Estimated by a model fitted to DFT

Compound, Symmetry, Case, Functional, Result
4H-SiC, -, P on Si's site next to interstitial Cu, ML-estimated HSE06, binding energy (attraction positive) for P_Si(+1) + Cu_i(+1) → P_Si–Cu_i(+2) -0.42 eV
monoclinic HfO2, P21/c, extra Co atom between lattice sites in the first coordination shell of the F interstitial, ML-estimated HSE06, fixed-charge binding energy for Co_i(0) + F_i(-1) → Co_i–F_i(-1) 0.32 eV
wurtzite BeO, -, Te_O substitution beside a Te atom occupying an O site, ML-predicted HSE06, binding energy of the complex formed via Te_O(+1) + Te_O(+2) → Te_O–Te_O(+3) 0.69 eV
wurtzite ZnO, P63mc, Mg_Zn-N_O pair, surrogate HSE06, binding energy for E_F pinned at mid-gap 0.01 eV
wurtzite AlN, -, nearest-neighbour pair of a single La atom replacing Al and substitutional Zr on the Al site, ML-HSE06, binding energy of the pair in charge state -1 0.51 eV
alpha-quartz SiO2, P3221, Re substituting for Si adjacent to a single Al atom replacing Si, surrogate HSE06, neutral complex dissociation energy 4.09 eV
wurtzite GaN, P63mc, first-neighbour pair formed by interstitial Co and a single Zn atom replacing Ga, ML-HSE06, neutral-state association energy 3.66 eV
cubic GaAs, -, nearest-neighbor pair of molybdenum at a gallium site and substitutional iron on the gallium sublattice, surrogate HSE06, charge-conserving binding energy for Fe_Ga(0) + Mo_Ga(+2) → Fe_Ga–Mo_Ga(+2) 0.16 eV